Crystal; Method; Remark; per-atom formation energy [eV per atom]
amorphous Zr20W37Ni43; ML-DFT (r2SCAN); a learned potential made the glass; 0.06